Estimates for ideal, clean interfaces

Formula & Method & Remark & Work of separation W_sep [J m⁻²] \\
\hline
Ag (110) [Fm3̄m] on Cu₆Sn₅ (001) [C2/c] & surrogate r²SCAN+rVV10 & - & 1.91 \\
Co (100) [Fm3̄m] on HfZrO₄ (001) [P2₁] [ferroelectric hafnia (100)] & surrogate r²SCAN+rVV10 & this method failed a lab check: work of separation & 1.89 \\
CoAl (110) [Pm3̄m] on SrNb₂O₆ (010) [P2₁/c] & surrogate r²SCAN+rVV10 & this method failed a lab check: work of separation & 1.22 \\
Nb(110) on TaN(11−20) (ε-TaN structure) & surrogate r²SCAN+rVV10 & this method has passed no lab check, and failed one on pairs that react & 3.88 \\
Ta₂GaC (0001) [P6₃/mmc] on Ca₄P₂O (001) [I4/mmm] & surrogate r²SCAN+rVV10 & this method failed a lab check: work of separation & 1.53 \\
I-4 Ni3P(110) on P63/mmc CrSb(0001) & surrogate r²SCAN+rVV10 & - & 2.79 \\
CsICl₂ (101̄1) [R3̄m] on Th₂N₂Te (103) [I4/mmm] & surrogate r²SCAN+rVV10 & - & 1.35 \\
Ti₃Se₄ (101̄0) [P6₃/m] on ZrO₂ (110) [Fm3̄m] & surrogate r²SCAN+rVV10 & this method failed a lab check: work of separation & 1.78 \\
LuNiSb (110) [F4̄3m] on CuGaSe₂ (101) [I4̄2d] & surrogate r²SCAN+rVV10 & - & 1.45 \\
I4/mmm Pt2Si(101) on P63/mcm Sc5Si3(0001) & surrogate r²SCAN+rVV10 & - & 3.38 \\
Ti₃AlC (110) [Pm3̄m] on Zr₃AlN (001) [Cmcm] & surrogate r²SCAN+rVV10 & - & 3.68 \\
Im-3m W(100) on Pm-3m CsPbCl3(100) & surrogate r²SCAN+rVV10 & this method failed a lab check: work of separation & 1.62 \\
InNbO₄ (110) [P2/c] on CaTiO₃ (100) [Pnma] & surrogate r²SCAN+rVV10 & - & 1.76 \\
Co₂MnSi (110) [Fm3̄m] on Pt₅Se₄ (001) [P2₁/c] & surrogate r²SCAN+rVV10 & - & 2.03 \\
MgWO₄ (1̄11) (wolframite type)–Cr (110) interface & surrogate r²SCAN+rVV10 & this method failed a lab check: a work of adhesion's change between two substrates & 1.86 \\
Mo (110) [Im3̄m] on Na₂Te (110) [Fm3̄m] & surrogate r²SCAN+rVV10 & this method failed a lab check: work of separation & 1.23 \\